According to ML-r2SCAN+rVV10, non-crystalline (SiO2)0.93(B2O3)0.037(P2O5)0.032 (remark: a learned potential made the glass) has an average cation coordination number of 3.94.
According to ML-r2SCAN+rVV10, non-crystalline (ZrO2)0.74(TiO2)0.26 (remark: a learned potential made the glass) has an average cation coordination number of 6.38.
At the ML-r2SCAN+rVV10 level, non-crystalline Mg0.89Sr0.11O0.885N0.077 (remark: a learned potential made the glass) shows an average cation coordination number of 4.70.
At the ML-r2SCAN+rVV10 level, non-crystalline 52.7Y2O3·32.1TiO2·15.3SiO2 (remark: a learned potential made the glass) shows an average cation coordination number of 6.09.
At the ML-r2SCAN+rVV10 level, non-crystalline 25.3Li2O·46.6SiO2·11.6Al2O3·16.4SrO (remark: a learned potential made the glass) shows an average cation coordination number of 4.35.
At the ML-r2SCAN+rVV10 level, non-crystalline Hf0.66Si0.34O0.938N0.708 (remark: a learned potential made the glass) shows an average cation coordination number of 5.30.
According to ML-r2SCAN+rVV10, non-crystalline (SiO2)0.83(HfO2)0.17 (remark: a learned potential made the glass) has an average cation coordination number of 4.22.
At the ML-r2SCAN+rVV10 level, non-crystalline (SrO)0.899(Na2O)0.058(TiO2)0.042 (remark: a learned potential made the glass) shows an average cation coordination number of 5.38.
According to ML-r2SCAN+rVV10, amorphous Si79Y21 oxide (remark: a learned potential made the glass) has an average cation coordination number of 4.42.
At the ML-r2SCAN+rVV10 level, non-crystalline 34.6Al2O3·27.9HfO2·25TiO2·12.5B2O3 (remark: a learned potential made the glass) shows an average cation coordination number of 4.90.
According to ML-r2SCAN+rVV10, non-crystalline 57.6ZnO·37.7SnO2·4.7Al2O3 (remark: a learned potential made the glass) has an average cation coordination number of 4.92.
According to ML-r2SCAN+rVV10, non-crystalline 68MgO·32SnO2 (remark: a learned potential made the glass) has an average cation coordination number of 5.19.
At the ML-r2SCAN+rVV10 level, amorphous Fe52Al35B7Hf6 oxynitride with 43% N (remark: a learned potential made the glass) shows an average cation coordination number of 4.42.
At the ML-r2SCAN+rVV10 level, non-crystalline P0.7B0.3O1.339N0.574 (remark: a learned potential made the glass) shows an average cation coordination number of 3.75.
According to ML-r2SCAN+rVV10, non-crystalline (Ta2O5)0.87(La2O3)0.13 (remark: a learned potential made the glass) has an average cation coordination number of 5.91.
According to ML-r2SCAN+rVV10, non-crystalline (SiO2)0.57(ZrO2)0.43 (remark: a learned potential made the glass) has an average cation coordination number of 4.81.
According to ML-r2SCAN+rVV10, non-crystalline 48.1La2O3·51.9SrO (remark: a learned potential made the glass) has an average cation coordination number of 5.77.
According to ML-r2SCAN+rVV10, non-crystalline Zr0.39Hf0.34Si0.27O1.263N0.491 (remark: a learned potential made the glass) has an average cation coordination number of 5.57.
According to ML-r2SCAN+rVV10, non-crystalline La0.5Sc0.5O1.147N0.235 (remark: a learned potential made the glass) has an average cation coordination number of 5.88.
According to ML-r2SCAN+rVV10, non-crystalline 50.4Al2O3·42.1TiO2·7.5WO3 (remark: a learned potential made the glass) has an average cation coordination number of 4.96.
According to ML-r2SCAN+rVV10, non-crystalline ZrO1.43N0.38 (remark: a learned potential made the glass) has an average cation coordination number of 6.29.
At the ML-r2SCAN+rVV10 level, amorphous W54Al46 oxide (remark: a learned potential made the glass) shows an average cation coordination number of 4.71.
At the ML-r2SCAN+rVV10 level, non-crystalline (Sc2O3)0.653(BaO)0.347 (remark: a learned potential made the glass) shows an average cation coordination number of 6.00.
At the ML-r2SCAN+rVV10 level, non-crystalline Si0.84Te0.16O1.455N0.364 (remark: a learned potential made the glass) shows an average cation coordination number of 4.05.
According to ML-r2SCAN+rVV10, non-crystalline (SiO2)0.96(SrO)0.04 (remark: a learned potential made the glass) has an average cation coordination number of 4.08.
At the ML-r2SCAN+rVV10 level, non-crystalline B0.86Mg0.11Si0.03O0.889N0.381 (remark: a learned potential made the glass) shows an average cation coordination number of 3.41.
At the ML-r2SCAN+rVV10 level, non-crystalline La0.92Zr0.08O1.027N0.342 (remark: a learned potential made the glass) shows an average cation coordination number of 5.75.
According to ML-r2SCAN+rVV10, non-crystalline 52SiO2·33SrO·15ZnO (remark: a learned potential made the glass) has an average cation coordination number of 4.97.
At the ML-r2SCAN+rVV10 level, non-crystalline 55Al2O3·33Y2O3·12Nb2O5 (remark: a learned potential made the glass) shows an average cation coordination number of 5.38.
At the ML-r2SCAN+rVV10 level, non-crystalline 47.1Ta2O5·36.8ZnO·16.2SrO (remark: a learned potential made the glass) shows an average cation coordination number of 5.60.
According to ML-r2SCAN+rVV10, non-crystalline Si0.46Al0.31Ti0.23O0.651N0.796 (remark: a learned potential made the glass) has an average cation coordination number of 4.34.
According to ML-r2SCAN+rVV10, amorphous Si55Nb45 oxynitride with 29% N (remark: a learned potential made the glass) has an average cation coordination number of 4.56.